{"formula": "melt-quenched amorphous Hf₀.₅₃Si₀.₂₄Sn₀.₂₃O₂", "xc": "ML-r2SCAN with HSE06's shift", "remark": "a learned potential made the glass; this method failed a lab check", "estimated optical gap E_opt from Tauc extrapolation [eV]": 4.58}
{"formula": "Ca₂Cu₂Te₃", "sg": "R3̄m", "xc": "ML-r2SCAN", "CBM effective mass [m₀]": 0.48}
{"formula": "GaS monolayer in contact with Pd(111)", "xc": "ML-r2SCAN+rVV10 with HSE06 band edges", "remark": "this method failed a lab check", "electron barrier height [eV]": 1.16}
{"formula": "Fe/β-Ga₂O₃(100)", "xc": "ML-r2SCAN", "interface energy E_int [J m⁻²]": 3.57}
{"formula": "Sc₇As₂Te₂(051) slab", "sg": "Imm2", "xc": "ML-r2SCAN", "surface energy γ [J m⁻²]": 0.95}
{"formula": "PbTiO₃/Ba₀.₅Pb₀.₅TiO₃ interface on SrTiO₃(001)", "xc": "an ML model of a dielectric-dependent hybrid + SOC", "remark": "this method failed a lab check", "conduction band offset of the second layer with respect to the first layer [eV]": -0.08}
{"formula": "Al(111) on YVO4(100) (zircon structure)", "xc": "ML-r2SCAN+rVV10", "remark": "this method failed a lab check", "work of separation [J m⁻²]": 0.78}
{"formula": "amorphous Mg88Rh7Si5 oxynitride with 34% N", "xc": "ML-r2SCAN", "remark": "a learned potential made the glass", "total dielectric constant (electronic + ionic)": 11.5}
{"formula": "GeTe(100) [Fm3̄m]/Cu₂ZnSiS₄(010) [Pmn2₁] interface", "xc": "ML-r2SCAN+rVV10 with HSE06 band edges", "valence band offset of the film with respect to the substrate [eV]": 1.28}
{"formula": "melt-quenched amorphous Sb₃₃Se₂₅Ag₂₃Te₁₉", "xc": "ML-r2SCAN with HSE06's shift", "remark": "a learned potential made the glass; this method failed a lab check", "estimated optical gap E_opt from Tauc extrapolation [eV]": 0.60}
{"formula": "NaCu4As2", "sg": "R-3m", "case": "(01-18) surface", "xc": "ML-r2SCAN+rVV10", "surface energy γ [J m⁻²]": 0.91}
{"formula": "SrPb on amorphous HfO2", "xc": "ML-r2SCAN", "remark": "a learned potential made the glass", "ideal work of separation with unrelaxed surfaces [J m⁻²]": 1.98}